Machine-learning estimates for known or invented materials

Task: estimate the ML-r²SCAN result for Mg₄Rh₃Zn in I4/mmm, no. 139.
Answer: lowest free-carrier plasma energy 4.67 eV

Q: What does ML-r²SCAN give for Ba₂Sr₂Au₃ in Cmcm, no. 63?
A: The lowest free-carrier plasma energy is 2.10 eV.

Q: What does ML-r²SCAN give for MnAlRu₈W₁₀ in P4/mmm, no. 123?
A: The lowest free-carrier plasma energy is 2.37 eV.

Q: What does ML-r²SCAN give for Y₃PdSb₂ in C2/c, no. 15?
A: The lowest free-carrier plasma energy is 1.57 eV.

Task: estimate the ML-r²SCAN result for Zr₂ClC in P6₃/mmc, no. 194.
Answer: lowest free-carrier plasma energy 2.20 eV

Q: What does ML-r²SCAN give for Sr₂VFeC₆ in C2, no. 5?
A: The lowest free-carrier plasma energy is 0.42 eV.

Q: What does ML-r²SCAN give for SrNi₂Zn₄ in I4₁/amd, no. 141?
A: The lowest free-carrier plasma energy is 3.57 eV.

Task: estimate the ML-r²SCAN result for Sr₂Rh₄SiAs₃ in P-4m2, no. 115.
Answer: lowest free-carrier plasma energy 2.22 eV

Q: What does ML-r²SCAN give for V₃Ge₃Al₂ in Cmcm, no. 63?
A: The lowest free-carrier plasma energy is 1.42 eV.

Task: estimate the ML-r²SCAN result for MgIn5 in C2/m.
Answer: lowest free-carrier plasma energy 7.86 eV

Task: estimate the ML-r²SCAN result for Sr₂Mg₄In₃Bi in P-4m2, no. 115.
Answer: lowest free-carrier plasma energy 1.75 eV

Q: What does ML-r²SCAN give for LaPd₄In₂Au in R-3m, no. 166?
A: The lowest free-carrier plasma energy is 3.51 eV.